1. Ca2CeMgTl2Pd3 [P1]: ML-r2SCAN+rVV10 predicted band gap Eg 0.0 eV
2. KUSi2BrO7 [Cmcm], K on Br's site: ML-r2SCAN with HSE06 band edges (remark: further charges may be stable) (0/-1) level relative to the valence band maximum 3.0 eV